Estimates, from a fitted model

# ML-estimated energy gap [eV]; ML-estimated Debye θ [K]; ML-estimated thermal conductivity λ [W/(m K)]
Zn3Ga2WO8: 3.6 430 3.01
DySi5H4O8: 6.7 400 2.41
Cr0.68Mn0.32S (Fm-3m): 1.4 340 2.80
CdAg2SnSe4: 1.1 170 0.80
KTb0.92Pr0.08Se4: 1.7 210 1.10
BaBiBrO2: 3.5 190 1.14
NdB3O5.3S0.7: 4.6 460 3.06
Sb2Bi2MoO11: 2.9 340 1.72
K2CdGeTe4: 1.4 150 0.67
CsBr0.8Cl0.2: 7.1 150 0.72
Ge2Sb2Te2S0.3Se2.7: 0.78 190 0.51
Cu3AgAl4Te8: 2.1 220 2.06
KSmAs2S6: 2.2 220 0.80
Sm3B0.3La0.7Se3O3: 1.8 270 1.40
InGeAsS: 1.1 220 4.67
CsMg1.07W0.93O6: 3.6 270 1.83
(NH4)2PbBr6: 2.8 160 0.79
Si0.2P2Ga0.8: 1.5 440 6.3
Na2Cd3Te4: 2.0 150 0.68
C10H16FeO14 (P2/m): 3.4 330 2.69
CaYKSe3: 3.2 250 2.47
CsTl(SeO3)2: 4.1 180 0.80
TaAlIr3O10: 1.2 470 10.1
WSe0.81O1.19: 1.3 270 19.6
K2Pb0.05Sn0.95Au2S4: 2.7 140 0.74
Zn0.96Mn0.04S: 3.6 340 10.4
Hg0.41Cd2.59P2: 0.61 210 1.65
Sc2Fe3B3Sb6O21: 2.0 400 1.87
SrBe2Sb2: 0.75 300 6.7
Cs0.25K0.75GdS2: 3.7 260 2.04
As0.84N0.16 (P63/mmc): 0.9 260 5.4
LiAu(BrO3)4: 2.8 220 1.51